Wherever a method is named below, the value is a machine-learned estimate of what it would give, not a calculation or measurement. Some random noise has been added.

Property: E_bind for neutral pair from neutral constituents (energy cost of separating the pair); system: the complex formed by Sc in an interstitial position and a Ca dopant on a Ti site in rutile titania; surrogate HSE06 value: about 4.4 eV.
If you need the total cluster binding energy for the vacancy-dopant cluster SGa2V in diamond-cubic Ge (Fd-3m) (remark: all defects neutral), surrogate HSE06 gives 4.2 eV.
System: a layer of palladium (111) on a substrate of vanadium monoboride (111) (CrB structure) with Mg at 5.7 atoms per nm² sandwiched between them (remark: not checked against measurements); functional: surrogate r2SCAN; relaxed film-substrate work of separation: 3.00 J m-2.
[surrogate r2SCAN] The dopant segregation energy (best interface site relative to the semiconductor interior, negative if the interface is preferred) for lutetium on silicon (111) with interstitial Ti at the interface (remark: an idealized interface) is -3.0 eV.
The surrogate HSE06 binding energy (positive if they attract) (between neutral defects) for As on Zn's site next to Sb on Te's site in ZnTe (F-43m) is 2.07 eV.
With exchange and correlation described by surrogate r2SCAN, the minimum segregation energy (interface minus semiconductor interior, at the most favourable site) for P substituting for Si at the boundary between silicon (100) and a film of a-Sc0.6La0.4O1.5 (remark: an idealized interface; a learned potential made the glass) is about -0.7 eV.
Based on surrogate r2SCAN, the interfacial segregation energy for Pd at an interstitial site at the interface that SiGe (100) forms with nickel germanide (MnP type) (remark: an idealized interface) is estimated at -1.0 eV.
With surrogate HSE06, the binding energy of the complex (positive = bound) for neutral defects for the $\mathrm{H_{i}}$–$\mathrm{Sc_{Ge}}$ pair in rutile germanium dioxide is 3.4 eV.
The surrogate r2SCAN prediction for the separation energy per unit area (after relaxation, impurity kept on the side that minimizes the energy) of the copper (001)/TiSi-terminated pentatitanium trisilicide (0001) (Mn5Si3 structure) interface with 1.3e15 atoms/cm² of H (remark: not checked against measurements) is about 1.79 J m-2.
In surrogate r2SCAN, the work of separation (relaxed separated slabs minus the joined interface, per unit area, with the impurity on its preferred side) associated with iridium (001)/tantalum(V) nitride (011) (pseudobrookite structure) with 4.5 atoms/nm² of H between film and substrate (remark: not checked against measurements) is 1.69 J m-2.
Within surrogate r2SCAN+rVV10, the relaxed separation work (lower of the values for leaving the impurity on the film or on the substrate) for an interface holding 0.58 ML of O between indium (101) and La-terminated lanthanum oxyorthosilicate (010) (X1 oxyorthosilicate structure) (remark: this method failed a lab check: a work of adhesion's change between two substrates) comes to 1.0 J m-2.
Result for cobalt (0001) on scandium phosphate (100) (zircon structure) with an amount of S equivalent to 0.57 ML trapped beneath the film (remark: this method failed a lab check: a work of adhesion's change between two substrates), surrogate r2SCAN+rVV10 level, relaxed adhesion energy (work per area to split the interface, minimized over which surface keeps the impurity): 0.4 J m-2.
This section concerns a Sb–Sc defect pair (Sb_Te–Sc_Cd) in zinc-blende cadmium telluride, whose binding energy of the complex (positive = bound) for neutral pair from neutral constituents in surrogate HSE06 is about 1.31 eV.
Going by surrogate r2SCAN+rVV10, the relaxed separation work (lower of the values for leaving the impurity on the film or on the substrate) for the aluminum (001)/vanadium nitride (001) (rock salt structure) boundary decorated with a sheet density of 6.6e14 S atoms per cm² (remark: this method has passed no lab check, and failed one on pairs that react) should be 1.2 J m-2.
The surrogate HSE06 number for the binding energy (positive if they attract) (between neutral defects) of the F_Si–Co_Si pair in zinc-blende Si0.5Ge0.5 (chemically ordered alloy) is 1.4 eV.
What does surrogate r2SCAN give for the segregation energy (best interface site versus semiconductor bulk, negative values favour pile-up) of the ZrVSi/silicon (100) interface with interstitial Cu (remark: an idealized interface)? about -1.0 eV.
The entry for the interface between CuAu (101) and molybdenum monoboride (112) (α-MoB structure) containing Mn at an areal density of 2.6 nm^-2 (remark: this method has passed no lab check, and failed one on pairs that react) records the surrogate r2SCAN+rVV10 work of adhesion (energy per area to part the interface into relaxed surfaces, leaving the impurity where the energy is lower) as about 3.4 J m-2.
